All values below are estimates from a machine-learned model of what the named method would give, not calculations or measurements. Some random noise has been added.

The pairing energy (isolated neutral defects minus neutral pair, positive if bound) for one Na atom in place of a host Ge atom next to Be on the Si sublattice in SiGe (F-43m), according to surrogate HSE06, is 1.6 eV.
The entry for the defect in Ge (Fd-3m) made by adding Ti at an interstitial site to the vacancy-dopant cluster ZnV records the surrogate HSE06 interstitial binding energy (relative to the existing neutral cluster and a distant neutral interstitial, positive if bound) as 2.85 eV.
The defect-defect binding energy for the Nb_i defect next to Ni at a site normally held by Ge in Ge (Fd-3m) (remark: all defects neutral), according to surrogate HSE06, is 2.2 eV.
Surrogate HSE06 predicts the binding energy (energy released when two neutral defects form a neutral pair) for substitutional Au with a single W interstitial as its nearest neighbour in Si to be about 1.7 eV.
Within the surrogate HSE06 approximation, the binding energy (energy released when two neutral defects form a neutral pair) for interstitial Zr and the Al-on-Ge substitution in adjacent positions in the SiGe lattice takes the value 1.6 eV.
The surrogate HSE06 total cluster binding energy for the vacancy-centred CAsV cluster in silicon (remark: all defects neutral) is 2.6 eV.
Question: For the nearest-neighbour pair of one Zr atom in place of a host Si atom and Al substituting for Si in Si (remark: all defects neutral), what is the defect-defect binding energy in surrogate HSE06? Answer: about 0.1 eV.
For a system consisting of a cluster of three Se substituted next to a vacancy in germanium with the vanadium interstitial attached, the surrogate HSE06 incremental binding energy (separate cluster and interstitial minus the combined complex, all neutral) is 1.9 eV.
Modelling a single Na interstitial next to Mn at an interstitial site in SiGe, ordered as zinc blende (the real alloy is random) with surrogate HSE06, one finds that the neutral binding energy (referenced to the two isolated neutral defects, positive if pairing is favoured) is 1.2 eV.
Modelling a vacancy with two Sn and one Sb on neighbouring lattice sites in Ge with surrogate HSE06, one finds that the total neutral-cluster binding energy is 2.6 eV.
For the 1NN complex of Ru on the Ge sublattice with an interstitial N atom in SiGe, ordered as zinc blende (the real alloy is random), the defect binding energy (pair and separate parts all uncharged, positive means bound) expected from surrogate HSE06 is 0.88 eV.
[surrogate HSE06] The binding energy (neutral pair relative to its separate neutral parts, positive if bound) for Nb at an interstitial site adjacent to an interstitial Au atom in Si is about 1.1 eV.
If you need the complex binding energy (sum of the two neutral formation energies minus that of the neutral pair) for a substitutional Cu atom next to the Y-on-Ge substitution in germanium, surrogate HSE06 gives about 2.1 eV.
The predicted complex binding energy (sum of the two neutral formation energies minus that of the neutral pair) for an interstitial Ru atom and Mn occupying one Si site in adjacent positions in the SiGe (F-43m) lattice, using surrogate HSE06, is 1.9 eV.
When a single La atom replacing Si next to Be substituting for Si in silicon is treated with surrogate HSE06, the neutral-state binding energy is 1.9 eV.
Applied to substitutional Ta on the Si site in the first coordination shell of the Ge vacancy in SiGe, ordered as zinc blende (the real alloy is random), surrogate HSE06 gives the defect binding energy (pair and separate parts all uncharged, positive means bound) as 2.6 eV.
